Machine-learning estimates, not calculations

crystal, space group, case, theory, result
bixbyite In2O3, "Ia-3, cubic", Al_In-Sr_In pair, estimated hybrid DFT (HSE06), "binding energy ((Al_In-Sr_In)^{+1} formed from Al_In^{+1} + Sr_In^{0}, positive means attraction) 0.69 eV"
rutile SnO2, -, Be_i-F_i pair, ML-predicted hybrid DFT (HSE06), "binding energy ((Be_i-F_i)^{+1} formed from Be_i^{+2} + F_i^{-1}, positive means attraction) 1.38 eV"
Si, -, Zn_Si-Fe_i pair, ML-estimated hybrid DFT (HSE06), "binding energy (neutral defects, positive means attraction) 1.72 eV"
α-quartz SiO2, -, Br_O-K_Si pair, ML-estimated hybrid DFT (HSE06), "binding energy (E_F at midgap, positive means attraction) 3.9 eV"
cubic ZnS, -, Be_Zn-O_S pair, ML-hybrid DFT (HSE06), "binding energy (neutral defects, positive means attraction) 0.12 eV"
monoclinic HfO2, P21/c, Mo on Hf's site next to Ta on Hf's site, ML-hybrid DFT (HSE06), "binding energy ((Mo_Hf-Ta_Hf)^{+3} formed from Mo_Hf^{+2} + Ta_Hf^{+1}, positive means attraction) -0.33 eV"
wurtzite GaN, P63mc, interstitial Be next to interstitial O, ML-estimated hybrid DFT (HSE06), "binding energy ((Be_i-O_i)^{0} formed from Be_i^{+2} + O_i^{-2}, positive means attraction) 2.81 eV"
AlN, -, Sn_Al-V_Al pair, estimated hybrid DFT (HSE06), "binding energy ((Sn_Al-V_Al)^{-2} formed from Sn_Al^{+1} + V_Al^{-3}, positive means attraction) 1.86 eV"